According to ML-HSE, AcSeBr (P21/c) has an estimated bandgap of 3.60 eV. According to ML-HSE06+D3, trigonal Ba₂SrTeBr₄ (No. 164) has an estimated bandgap of 3.51 eV. At the ML-HSE level, triclinic C₈H₈YTiO₉ (No. 2) shows an estimated bandgap of 3.54 eV. According to ML-PBE0, monoclinic Si₂SbPCl₂ (No. 4) has an estimated bandgap of 2.96 eV.